Surrogate-model predictions

Formula; Theory; Remark; Work of separation [J/m^2]
NiSi (001) deposited on MoSi₂ (001); ML-predicted r2SCAN+rVV10; -; 2.91
TiAl₃ (001) deposited on CaGeN₂ (001); ML-predicted r2SCAN+rVV10; this method failed a lab check: work of separation; 2.7
Fd-3m HfMo2(111) on Pm-3m NdCd(110); ML-predicted r2SCAN+rVV10; -; 3.22
V₃B₄ (110) deposited on ThGe (100); ML-predicted r2SCAN+rVV10; -; 3.03